Q: What does ML-r2SCAN+D3 give for gallium-germanium-tellurium-selenium glass (22 at.% Ga, 31 at.% Ge, 21 at.% Te and 26 at.% Se) (remark: a learned potential made the glass)?
A: The per-atom formation energy is -0.20 eV atom⁻¹.

Q: What does ML-r2SCAN+D3 give for arsenic-sulfur glass (57 at.% As and 43 at.% S) (remark: a learned potential made the glass)?
A: The per-atom formation energy is 0.00 eV atom⁻¹.

Task: estimate the ML-r2SCAN meta-GGA result for Al$_{25.7}$Si$_{8.9}$Ta$_{2.6}$O$_{62.8}$ glass (remark: a learned potential made the glass).
Answer: per-atom formation energy -3.05 eV atom⁻¹

Task: estimate the ML-r2SCAN meta-GGA result for Si$_{29.8}$Sc$_{7.5}$O$_{46.4}$N$_{16.3}$ glass (remark: a learned potential made the glass).
Answer: per-atom formation energy -2.50 eV atom⁻¹

Q: What does ML-r2SCAN meta-GGA give for amorphous As55Al40La5 oxide (remark: a learned potential made the glass)?
A: The per-atom formation energy is -2.48 eV atom⁻¹.

Q: What does ML-r2SCAN meta-GGA give for Ga$_{16.4}$Hf$_{15.6}$Si$_{6.1}$O$_{49.5}$N$_{12.4}$ glass (remark: a learned potential made the glass)?
A: The per-atom formation energy is -2.39 eV atom⁻¹.

Task: estimate the ML-r2SCAN meta-GGA result for Si$_{20.2}$Sr$_{19.3}$Al$_{3.4}$O$_{41.7}$N$_{15.4}$ glass (remark: a learned potential made the glass).
Answer: per-atom formation energy -2.61 eV atom⁻¹

Q: What does ML-r2SCAN meta-GGA give for Y$_{15.9}$Al$_{10.4}$Si$_{6.3}$Ta$_{4.4}$O$_{63}$ glass (remark: a learned potential made the glass)?
A: The per-atom formation energy is -3.37 eV atom⁻¹.

Task: estimate the ML-r2SCAN+D3 result for germanium-silicon-arsenic-tellurium-selenium glass (39 at.% Ge, 14 at.% Si, 18 at.% As, 21 at.% Te and 8 at.% Se) (remark: a learned potential made the glass).
Answer: per-atom formation energy 0.04 eV atom⁻¹

Task: estimate the ML-r2SCAN meta-GGA result for Al$_{14.1}$Ta$_{12.1}$Si$_{7.4}$O$_{66.3}$ glass (remark: a learned potential made the glass).
Answer: per-atom formation energy -3.00 eV atom⁻¹

Task: estimate the ML-r2SCAN+D3 result for gallium-antimony-sulfur glass (15 at.% Ga, 9 at.% Sb and 76 at.% S) (remark: a learned potential made the glass).
Answer: per-atom formation energy -0.22 eV atom⁻¹

Task: estimate the ML-r2SCAN+D3 result for germanium-arsenic-sulfur glass (29 at.% Ge, 32 at.% As and 39 at.% S) (remark: a learned potential made the glass).
Answer: per-atom formation energy -0.09 eV atom⁻¹

Q: What does ML-r2SCAN meta-GGA give for Mg$_{20}$Si$_{11.3}$Y$_{10.4}$O$_{58.2}$ glass (remark: a learned potential made the glass)?
A: The per-atom formation energy is -3.17 eV atom⁻¹.

Task: estimate the ML-r2SCAN meta-GGA result for non-crystalline aluminum strontium oxynitride (Sr/(Al+Sr) = 0.31, N/(N+O) = 0.28) (remark: a learned potential made the glass).
Answer: per-atom formation energy -2.57 eV atom⁻¹

Q: What does ML-r2SCAN+D3 give for amorphous S21Ge31Se48 (remark: a learned potential made the glass)?
A: The per-atom formation energy is -0.19 eV atom⁻¹.

Task: estimate the ML-r2SCAN+D3 result for silicon-arsenic-tellurium glass (9 at.% Si, 59 at.% As and 32 at.% Te) (remark: a learned potential made the glass).
Answer: per-atom formation energy 0.09 eV atom⁻¹